Crystal	Space group	Case	Functional	Ionization potential (IP) [eV]
(0001) InCaCsS3 surface	R3m	from the bulk band edges	ML-DFT-HSE06	3.0